Machine-learning estimates, not calculations

1. Pn-3m Cu$_{2}$O(111)/R-3m NiCl$_{2}$(0001) junction: ML-predicted r2SCAN+rVV10 ideal work of separation 0.31 J m-2
2. film of Ce(001) on Y-terminated YB$_{2}$(0001) (aluminium diboride structure): ML-predicted r2SCAN+rVV10 (remark: this method has passed no lab check, and failed one on pairs that react) ideal work of separation 1.76 J m-2
3. film of Nb(110) on Si$_{2}$N$_{2}$O(010) (sinoite structure): ML-predicted r2SCAN+rVV10 (remark: this method failed its lab check) ideal work of separation 2.79 J m-2
4. Fm-3m Mg$_{2}$Sn(111)/Pnma BaCu$_{2}$Se$_{2}$(101) junction: ML-predicted r2SCAN+rVV10 ideal work of separation 0.83 J m-2
5. I4/mcm Zr2Si(001) on Fm-3m Co2FeAl(110): ML-predicted r2SCAN+rVV10 ideal work of separation 3.86 J m-2
6. P6$_{3}$/mmc Ti(10-11)/Pca2$_{1}$ HfO$_{2}$(110) junction: ML-predicted r2SCAN+rVV10 (remark: this method failed a lab check: work of separation) ideal work of separation 3.11 J m-2
7. film of Ca(111) on Ru-terminated RuSi(111) (caesium chloride structure): ML-predicted r2SCAN+rVV10 (remark: this method has passed no lab check, and failed one on pairs that react) ideal work of separation 2.7 J m-2
8. Sb2Te3 (0001) (R-3m) covered by RbLaS2 (10-11) (R-3m): ML-predicted r2SCAN+rVV10 ideal work of separation 0.25 J m-2